Estimated by a model fitted to DFT

1. cubic CaF<sub>2</sub> (Fm-3m), rhenium–fluorine defect pair (Re<sub>Ca</sub>–F<sub>i</sub>): ML-HSE06 hybrid DFT (remark: shallow levels aren't counted) transition level above valence band (-2/-3) 9.3 eV
2. wurtzite BeO (P63mc), B on Be's site next to Sc on Be's site: ML-estimated HSE06 hybrid DFT (remark: shallow levels aren't counted) transition level above valence band (0/-2) 7.69 eV
3. c-BAs, aluminum–vacancy defect pair (Al<sub>B</sub>–Vac<sub>As</sub>): ML-estimated HSE06 hybrid DFT binding energy (positive if they attract) (Al_B(0) + v_As(+1) → Al_B–v_As(+1)) 1.28 eV
4. monoclinic Ga<sub>2</sub>O<sub>3</sub>, calcium–beryllium defect pair (Ca<sub>Ga</sub>–Be<sub>i</sub>): ML-estimated HSE06 hybrid DFT binding energy (positive if they attract) (Ca_Ga(0) + Be_i(+2) → Ca_Ga–Be_i(+2)) 0.54 eV